Formula  Space group  Case  Method  Remark  Result
In₀.₅₆₂₅Al₀.₁₂₅Ga₀.₃₁₂₅Sb/InAsSb (18.75% Sb) heterojunction, strained to In₀.₁₂₅Al₀.₈₇₅Sb (001)  -  -  ML-HSE06 + spin-orbit coupling  this method failed a lab check  valence band step from the second layer to the first layer 0.43 eV
Pd₂Y₅As  I4/mcm  (114) surface plane  ML-r2SCAN  -  surface energy 1.07 J/m^2
MgAl10In4Sn2O26  F222  Al on Mg's site  ML-r2SCAN with HSE06 band edges  further charges may be stable  (+1/0) charge transition level above the VBM 4.47 eV
Ge₈Te₃As₄O₉  Immm  -  ML-r2SCAN+rVV10  -  ΔHf -0.96 eV per atom
CdAgS  Pnma  Ag vacancy (Vac_Ag) diffusion, ion charge: 1, path: the easiest  ML-r2SCAN on a learned potential's paths  -  migration barrier Em 0.23 eV
PtAs2  Pnnm  (010) surface  ML-r2SCAN+rVV10  -  surface energy 1.43 J/m^2
a-SiLaAlOxNy (Si:La:Al = 54:34:12, O:N = 40:60)  -  -  ML-r2SCAN  a learned potential made the glass  static dielectric constant 15.4
Mg₂Sc₁₀Ga₃Ge₂Ru₃  P-4  (101) surface plane  ML-r2SCAN+rVV10  -  WF 3.57 eV
BiCaO₂Cl  F23  -  ML-r2SCAN  -  static k value 13.1
Bi₆Yb₃B₄CBr₃O₁₆  P4/mmm  -  ML-r2SCAN  without LO-TO splitting  ω_max(Γ) 1551 cm-1
P212121 Ag2SiO3(001) on P-4m2 HgCdTe2(100) [zincblende (110)]  -  -  ML-r2SCAN+rVV10  this method failed a lab check  interface separation energy 1.02 J/m^2
Ni  Fm-3m  dilute Sb solute  ML-r2SCAN  -  ΔH_sol (elemental solute reference) 0.03 eV